Ba3Sc2O5Cl2 in I4/mmm by ML-r²SCAN+rVV10 => enthalpy of formation -3.45 eV/atom
amorphous Te70Al16K14 oxide by ML-r²SCAN with HSE06's shift (remark: a learned potential made the glass; this method failed a lab check) => estimated Tauc-plot optical bandgap 3.66 eV
lanthanum aluminate (10−10)–bismuth(0001) interface by ML-r²SCAN+rVV10 (remark: this method failed a lab check) => interfacial cleavage energy 0.35 J m⁻²
Na₅Al₃₂Ge₄ in P-4m2 by ML-GGA-PBEsol => bulk modulus K 59 GPa
CsTiO2F in I4/mcm by ML-r²SCAN => r2SCAN high-frequency relative permittivity 3.55
a-SiO₂/a-HfO₂ heterostructure with a ternary oxide interlayer of 50 cation% Sc and 50 cation% Zr at a cation sheet density of 10.9×10¹⁴ cm⁻² by ML-r²SCAN (remark: a learned potential made the glass; this method failed a lab check; the HfO2 is largely crystalline) => threshold voltage shift -0.088 V
C₈H₁₂ZrGaIN₄S₂ in C2/m by ML-r²SCAN+rVV10 => effective mass (holes) 3.9 m0
polar orthorhombic hafnia-type zirconia(210)–antimony(0001) interface by ML-r²SCAN+rVV10 with HSE06 band edges => n-type Schottky barrier 2.46 eV